# Values estimated by a neural network for real and hypothetical materials

| Compound | Space group | System | Method | Result |
|---|---|---|---|---|
| Tl2GeTe3 | Pnma | temperature: 300 | ML-r2SCAN+rVV10 | isotope-pure κph at T = 300 K, averaged over directions (BTE, r2SCAN) 0.36 W/m-K |
| YMnW2O8 | P4/mbm, No. 127 | 300 K | ML-r2SCAN+U | monoisotopic lattice thermal conductivity 2.99 W/m-K |
| MoCr2O8 | P21/c, No. 14 | 300 K | ML-r2SCAN+U+rVV10 | monoisotopic lattice thermal conductivity 2.77 W/m-K |
| LuIn4GaO12 | Cm, No. 8 | 300 K | ML-r2SCAN meta-GGA | monoisotopic lattice thermal conductivity 5.0 W/m-K |
| Tm2O3 | R-3m, No. 166 | 300 K | ML-r2SCAN meta-GGA | monoisotopic lattice thermal conductivity 6.2 W/m-K |
| Ho3BiB6O15 | P3m1 | at 300 K | ML-r2SCAN meta-GGA | monoisotopic lattice thermal conductivity 3.5 W/m-K |
| Mg2ZnSe2S | P21, No. 4 | - | ML-r2SCAN+rVV10 | isotope-pure κph at T = 300 K, averaged over directions (BTE, r2SCAN) 10.2 W/m-K |
| Cs2NaInBi2 | Ibam, No. 72 | - | ML-r2SCAN+rVV10 | isotope-pure κph at T = 300 K, averaged over directions (BTE, r2SCAN) 0.95 W/m-K |
| CaGe4O9 | C2, No. 5 | - | ML-r2SCAN meta-GGA | isotope-pure κph at T = 300 K, averaged over directions (BTE, r2SCAN) 4.9 W/m-K |
| K2ZrW3O12 | R-3m, No. 166 | temperature: 300 | ML-r2SCAN meta-GGA | isotope-pure κph at T = 300 K, averaged over directions (BTE, r2SCAN) 1.71 W/m-K |
| PrNdUS6 | P-1, No. 2 | temperature: 300 | ML-r2SCAN meta-GGA | isotope-pure κph at T = 300 K, averaged over directions (BTE, r2SCAN) 1.91 W/m-K |
| Sn2Bi3Sb9Te22S12 | Pm, No. 6 | - | ML-r2SCAN+rVV10 | isotope-pure κph at T = 300 K, averaged over directions (BTE, r2SCAN) 0.75 W/m-K |
| Ca2VAsO7 | P3121, No. 152 | 300 K | ML-r2SCAN meta-GGA | monoisotopic lattice thermal conductivity 1.47 W/m-K |
| NaGeBO4 | I-4, No. 82 | - | ML-r2SCAN meta-GGA | isotope-pure κph at T = 300 K, averaged over directions (BTE, r2SCAN) 9.3 W/m-K |
| AgMgPO4 | P21/c, No. 14 | 300 K | ML-r2SCAN meta-GGA | monoisotopic lattice thermal conductivity 1.59 W/m-K |
| Cs3YTe3 | C2/m, No. 12 | - | ML-r2SCAN+rVV10 | isotope-pure κph at T = 300 K, averaged over directions (BTE, r2SCAN) 0.320 W/m-K |
| Ag3TaSe2S2 | P1, No. 1 | 300 K | ML-r2SCAN meta-GGA | monoisotopic lattice thermal conductivity 0.74 W/m-K |
| SrCoO2 | Pmn21, No. 31 | 300 K | ML-r2SCAN meta-GGA | monoisotopic lattice thermal conductivity 5.0 W/m-K |
| ZnGa2SiSb4 | P2221 | - | ML-r2SCAN+rVV10 | isotope-pure κph at T = 300 K, averaged over directions (BTE, r2SCAN) 21.1 W/m-K |
| BaAg2SiSeS3 | Cm, No. 8 | temperature: 300 | ML-r2SCAN meta-GGA | isotope-pure κph at T = 300 K, averaged over directions (BTE, r2SCAN) 0.79 W/m-K |
| Li2Ga3Fe6AgS12 | Aea2, No. 41 | 300 K | ML-r2SCAN+rVV10 | monoisotopic lattice thermal conductivity 2.40 W/m-K |
| ThMnAsN | Amm2, No. 38 | 300 K | ML-r2SCAN meta-GGA | monoisotopic lattice thermal conductivity 8.4 W/m-K |
| BaTiAs2O8 | P4/m | at 300 K | ML-r2SCAN+U | monoisotopic lattice thermal conductivity 2.45 W/m-K |
| C13H12O5 | Ima2, No. 46 | 300 K | ML-r2SCAN meta-GGA | monoisotopic lattice thermal conductivity 1.44 W/m-K |